| Crystal | Theory | Remark | Separation work [J/m²] |
|---|---|---|---|
| Pt(111) deposited on TiSi(210) | ML-r2SCAN+rVV10 | this method failed a lab check | 4.55 |
| TiAl(101) deposited on Ti-terminated Ti2AlN(0001) | ML-r2SCAN+rVV10 | this method failed a lab check | 4.39 |
| Sb(0001) on MgTiO3(0001) (ilmenite structure) | ML-r2SCAN+rVV10 | this method failed a lab check | 0.38 |
| K(110) deposited on Nb2O5(110) | ML-r2SCAN+rVV10 | this method failed a lab check | 1.17 |
| Re(0001) on SnO2(110) (rutile structure) | ML-r2SCAN+rVV10 | this method failed a lab check | 2.01 |
| Cu(001) deposited on Mo2N(101) | ML-r2SCAN+rVV10 | this method failed a lab check | 2.96 |
| TiN(001) on MoN(10−11) (δ-MoN structure) | ML-r2SCAN+rVV10 | this method failed a lab check | 2.84 |
| Co(0001) deposited on IrSi(010) | ML-r2SCAN+rVV10 | this method failed a lab check | 4.10 |
| Tl(0001) on NiSi2(111) (fluorite structure) | ML-r2SCAN+rVV10 | this method failed a lab check | 1.23 |
| Au(001) deposited on ThO2(110) | ML-r2SCAN+rVV10 | this method failed a lab check | 0.91 |
| Cd(0001) deposited on RuO2(110) | ML-r2SCAN+rVV10 | this method failed a lab check | 1.51 |
| CoAl(110) deposited on LaScO3(001) | ML-r2SCAN+rVV10 | this method failed a lab check | 1.58 |
| CoAl(110) deposited on ZrSi(210) | ML-r2SCAN+rVV10 | this method failed a lab check | 3.15 |
| Sn(100) deposited on B-terminated Mo2B(001) | ML-r2SCAN+rVV10 | this method failed a lab check | 1.94 |
| Ag(001) deposited on SrF2(111) | ML-r2SCAN+rVV10 | this method failed a lab check | 0.43 |
| Zr(0001) deposited on MoSi-terminated Mo3Si(001) | ML-r2SCAN+rVV10 | this method failed a lab check | 4.24 |
| Na(110) deposited on Li2SiO3(100) | ML-r2SCAN+rVV10 | this method failed a lab check | 0.26 |
| Sn(100) deposited on MgO(001) | ML-r2SCAN+rVV10 | this method failed a lab check | 0.43 |
| Cr(110) on NaTaO3(120) (orthorhombic perovskite structure) | ML-r2SCAN+rVV10 | this method failed a lab check | 1.66 |
| Tl(0001) on N-ended MoN(11−20) (δ-MoN structure) | ML-r2SCAN+rVV10 | this method failed a lab check | 0.73 |
| Pb(001) on BeO(11−20) (wurtzite structure) | ML-r2SCAN+rVV10 | this method failed a lab check | 0.31 |
| Ir(001) deposited on CoSi2(110) | ML-r2SCAN+rVV10 | this method failed a lab check | 5.26 |
| Ga(010) deposited on BP(110) | ML-r2SCAN+rVV10 | this method failed a lab check | 1.85 |
| Al(001) deposited on TiAl-terminated Ti3AlC(001) | ML-r2SCAN+rVV10 | this method failed a lab check | 2.60 |
| Re(0001) on Mo-ended Mo2B(001) (CuAl2 structure) | ML-r2SCAN+rVV10 | this method failed a lab check | 5.70 |
| Sn(100) deposited on Sc2Si2O7(111) | ML-r2SCAN+rVV10 | this method failed a lab check | 0.42 |
| Ni(001) deposited on KBr(001) | ML-r2SCAN+rVV10 | this method failed a lab check | 0.56 |
| CuAu(101) on ZrSiO4(100) (zircon structure) | ML-r2SCAN+rVV10 | this method failed a lab check | 0.75 |
| AgMg(110) on NaTaO3(120) (orthorhombic perovskite structure) | ML-r2SCAN+rVV10 | this method failed a lab check | 0.82 |
| Au(001) deposited on TiSi(001) | ML-r2SCAN+rVV10 | this method failed a lab check | 2.81 |
| Bi(0001) deposited on Ta3N5(110) | ML-r2SCAN+rVV10 | this method failed a lab check | 0.49 |
| TiAl(101) deposited on LiYF4(112) | ML-r2SCAN+rVV10 | this method failed a lab check | 0.69 |